Mn2ZnSi4NiC2N4 (Cm) was studied in ML-r2SCAN meta-GGA, where its spin polarisation of current equals -1 %.
Ta4GeC2S (Pmn21) was studied in ML-r2SCAN meta-GGA, where its Debye temperature equals 415 K.